# Output of a DFT surrogate

Task: estimate the ML-DFT-r2SCAN result for Sr2Cu2GeNb in P-6m2.
Answer: bulk over shear modulus 1.99

Task: estimate the ML-r2SCAN+rVV10 result for Sn₂Ga₂Sc₈GeS₉ in P3m1.
Answer: bulk over shear modulus 1.71

Task: estimate the ML-DFT-r2SCAN result for Rh₂Ag₅Ga₄Ca₁₀Sr₄ in P4mm.
Answer: bulk over shear modulus 2.32

Q: What does ML-DFT-r2SCAN give for Al₃TiSc₂ in P6₃/mmc?
A: The bulk over shear modulus is 1.37.

Q: What does ML-DFT-r2SCAN give for TiYNaO₄ in C2/m?
A: The bulk over shear modulus is 2.44.

Q: What does ML-DFT-r2SCAN give for Zn₃Au₁₀Ba₄ in Cmce?
A: The bulk over shear modulus is 3.48.

Q: What does ML-DFT-r2SCAN give for PdFe₈ in P4₂/m?
A: The bulk over shear modulus is 2.72.

Task: estimate the ML-r2SCAN+rVV10 result for C8H6O5Zn in C2/c.
Answer: bulk over shear modulus 2.28

Q: What does ML-DFT-r2SCAN give for AgNbHf₂Sb₂ in P4/mmm?
A: The bulk over shear modulus is 2.87.

Task: estimate the ML-DFT-r2SCAN result for YAsSi in Amm2.
Answer: bulk over shear modulus 1.52

Q: What does ML-DFT-r2SCAN give for Al₃Y₄Si in Pmm2?
A: The bulk over shear modulus is 1.55.

Q: What does ML-r2SCAN+rVV10 give for PbSe2 in Pa-3?
A: The bulk over shear modulus is 6.00.

Q: What does ML-r2SCAN+rVV10 give for CaBa₂ in I4/mmm?
A: The bulk over shear modulus is 1.74.

Task: estimate the ML-r2SCAN+U result for Sn₂AsO₅H in Pnnm.
Answer: bulk over shear modulus 1.59

Task: estimate the ML-DFT-r2SCAN result for RhAg2Bi4 in C2/m.
Answer: bulk over shear modulus 3.16

Q: What does ML-DFT-r2SCAN give for Ni₁₆V₁₅Ti₅O₄ in P4̄2₁m?
A: The bulk over shear modulus is 2.18.